Estimates, from a fitted model

For each compound: ML-estimated melting temperature T_m [K]; ML-estimated elastic modulus [GPa]; ML-estimated Debye temperature [kelvin]; ML-estimated bulk modulus B [GPa]
YbCo intermetallic, 1186, 73, 200, 70